At the ML-r²SCAN level, VFeWPt [F-43m] shows a Θ_D of 352 K.

At the ML-r²SCAN level, VWMn2Si8 [Pmmm, orthorhombic] shows a Θ_D of 744 K.

According to ML-r²SCAN, Sc3Ag4Sn4 [Immm] has a Θ_D of 260 K.

At the ML-r²SCAN level, RbV2SbO8 [Pnma] shows a Θ_D of 324 K.

According to ML-r²SCAN, LaPb2 [Cmcm, orthorhombic] has a Θ_D of 171 K.

At the ML-r²SCAN level, Zr2As [Pnma, orthorhombic] shows a Θ_D of 372 K.

According to ML-r²SCAN, CaCu6P2Pt4Rh [C2/m, monoclinic] has a Θ_D of 299 K.

According to ML-r2SCAN+rVV10, Cs2Y2NpP2Se9 [P-1, triclinic] has a Θ_D of 165 K.

At the ML-r²SCAN level, Al2MoSe4 [P-1] shows a Θ_D of 244 K.

At the ML-r²SCAN level, CaCoAgP [F-43m, cubic] shows a Θ_D of 271 K.

At the ML-r²SCAN level, AlIr3Pt3Rh [Pm-3] shows a Θ_D of 363 K.

At the ML-r²SCAN level, Ba3PbF8 [I4/mmm, tetragonal] shows a Θ_D of 266 K.

According to ML-r²SCAN, Sc2Au [P6_3/mmc, hexagonal] has a Θ_D of 266 K.

At the ML-r²SCAN level, VCo2Pt8 [C2/m, monoclinic] shows a Θ_D of 311 K.

At the ML-r²SCAN level, SrCuGa [P6_3/mmc, hexagonal] shows a Θ_D of 215 K.

According to ML-r²SCAN, Zr4TaFe16Mo3 [P2/c, monoclinic] has a Θ_D of 433 K.